Crystal & Functional & Remark & Valence band offset E$_{v}$(film) − E$_{v}$(substrate) [eV] \\
\hline
PbSe(100) (Fm$\bar{3}$m)/CuAlO$_{2}$(01$\bar{1}$2) (R$\bar{3}$m) junction & ML-r2SCAN+rVV10 with HSE06 band edges & - & 1.2 \\
P63mc ZnO(10-10) on R-3m YOF(0001) & ML-r2SCAN+rVV10 with HSE06 band edges & - & 0.7 \\
WSe$_{2}$(0001) (P6$_{3}$/mmc)/Ca$_{2}$PI(0001) (R$\bar{3}$m) junction & ML-r2SCAN+rVV10 with HSE06 band edges & - & 0.4 \\
R3m MoS2(0001) on Fd-3m Si(100), fit 4 & ML-r2SCAN+rVV10 with HSE06 band edges & - & -0.1 \\
NaI(100) (Fm$\bar{3}$m)/AlGaAs$_{2}$(001) (P$\bar{4}$m2) [zincblende (100)] junction & ML-r2SCAN+rVV10 with HSE06 band edges & - & -1.7 \\
K$_{2}$S(110) (Fm$\bar{3}$m)/As$_{2}$Te$_{3}$(001) (C2/m) junction & ML-r2SCAN+rVV10 with HSE06 band edges & - & -1.2 \\
AlInP$_{2}$(100) (P$\bar{4}$m2) [zincblende (110)]/Sr$_{3}$Sn$_{2}$O$_{7}$(100) (Cmcm) junction, coincidence cell 2 & ML-r2SCAN+rVV10 with HSE06 band edges & - & 2.3 \\
P21/c Ba2Bi2O5(100) on Pm-3m BaSnO3(100) & ML-r2SCAN+rVV10 with HSE06 band edges & - & 1.5 \\
Pnma Ca2GeO4(100) on P21/c TaON(11-1) & ML-r2SCAN+rVV10 with HSE06 band edges & - & -0.9 \\
P(010) (Cmce)/BaAu$_{2}$O$_{4}$(100) (I4$_{1}$/a) junction & ML-r2SCAN+rVV10 with HSE06 band edges & - & 1.9 \\
P-4m2 AlGaAs2(001) [zincblende (100)] on P-3m1 Mg3Nb6O11(01-12) & ML-r2SCAN+rVV10 with HSE06 band edges & - & -0.1 \\
PbTiO$_{3}$(100) (Pm$\bar{3}$m)/Cu$_{3}$VSe$_{4}$(100) (P$\bar{4}$3m) junction & ML-r2SCAN+rVV10 with HSE06 band edges & - & -0.5 \\
CdSe(10$\bar{1}$0) (P6$_{3}$mc)/BaSi$_{2}$O$_{5}$(100) (Pnma) junction & ML-r2SCAN+rVV10 with HSE06 band edges & - & 1.8 \\
CdO(100) (Fm$\bar{3}$m)/YF$_{3}$(111) (Pnma) junction & ML-r2SCAN+rVV10 with HSE06 band edges & - & 3.8 \\
CdTe(110) (F$\bar{4}$3m)/RbH(100) (Fm$\bar{3}$m) junction, coincidence cell 2 & ML-r2SCAN+rVV10 with HSE06 band edges & - & 0.5 \\
SnTe(110) (Fm$\bar{3}$m)/ZnO(11$\bar{2}$0) (P6$_{3}$mc) junction, coincidence cell 3 & ML-r2SCAN+rVV10 with HSE06 band edges & - & 2.7 \\
CoF$_{2}$(101) (P4$_{2}$/mnm)/Li$_{2}$ZrF$_{6}$(10$\bar{1}$1) (P$\bar{3}$1m) junction & ML-r2SCAN+rVV10 with HSE06 band edges & - & 3.7 \\
Fe$_{2}$O$_{3}$(0001) (R$\bar{3}$c)/Sr$_{3}$P$_{2}$O$_{8}$(01$\bar{1}$2) (R$\bar{3}$m) junction & ML-r2SCAN+rVV10 with HSE06 band edges & - & 1.2 \\
NaBr(100) (Fm$\bar{3}$m)/PbBr$_{2}$(001) (Pnma) junction & ML-r2SCAN+rVV10 with HSE06 band edges & - & -0.2 \\
Cu$_{2}$S(101) (P4$_{3}$2$_{1}$2)/YN(100) (Fm$\bar{3}$m) junction & ML-r2SCAN+rVV10 with HSE06 band edges & - & -0.2 \\
RbErS$_{2}$(10$\bar{1}$4) (R$\bar{3}$m)/SrWO$_{4}$(001) (I4$_{1}$/a) junction & ML-r2SCAN+rVV10 with HSE06 band edges & 4f levels left out & 3.0 \\
MoS$_{2}$(0001) (P6$_{3}$/mmc)/Cu$_{2}$CdSnTe$_{4}$(001) (I$\bar{4}$2m) junction & ML-r2SCAN+rVV10 with HSE06 band edges & - & -0.8 \\
Ga$_{2}$O$_{3}$(0001) (R$\bar{3}$c)/CaUO$_{4}$(01$\bar{1}$2) (R$\bar{3}$m) junction & ML-r2SCAN+rVV10 with HSE06 band edges & - & 0.1 \\
Fm-3m K2S(111) on Fm-3m CdO(100) & ML-r2SCAN+rVV10 with HSE06 band edges & - & 0.1 \\
Pmc21 InGaN2(100) [wurtzite (11-20)] on Cmcm InI(010) & ML-r2SCAN+rVV10 with HSE06 band edges & - & -1.0 \\
MgI$_{2}$(0001) (P$\bar{3}$m1)/NiFe$_{2}$O$_{4}$(011) (Imma) [spinel (111)] junction, coincidence cell 3 & ML-r2SCAN+rVV10 with HSE06 band edges & - & -0.2 \\
K$_{2}$SnCl$_{6}$(100) (Fm$\bar{3}$m)/La$_{2}$O$_{3}$(110) (Ia$\bar{3}$) junction & ML-r2SCAN+rVV10 with HSE06 band edges & - & -1.8 \\
ZnGeP$_{2}$(110) (I$\bar{4}$2d)/HgCdTe$_{2}$(112) (P$\bar{4}$m2) [zincblende (110)] junction, coincidence cell 2 & ML-r2SCAN+rVV10 with HSE06 band edges & - & -0.1 \\
MgSiN$_{2}$(010) (Pna2$_{1}$)/CaPdF$_{6}$(01$\bar{1}$2) (R$\bar{3}$) junction & ML-r2SCAN+rVV10 with HSE06 band edges & - & 2.4 \\
CaF$_{2}$(111) (Fm$\bar{3}$m)/Si$_{2}$N$_{2}$O(110) (Cmc2$_{1}$) junction & ML-r2SCAN+rVV10 with HSE06 band edges & - & -3.4 \\
Ga$_{7}$Te$_{10}$(01$\bar{1}$2) (R32)/CuInSe$_{2}$(110) (I$\bar{4}$2d) junction & ML-r2SCAN+rVV10 with HSE06 band edges & - & 0.0 \\
LiCl(100) (Fm$\bar{3}$m)/BaMgF$_{4}$(010) (Cmc2$_{1}$) junction & ML-r2SCAN+rVV10 with HSE06 band edges & - & 2.8 \\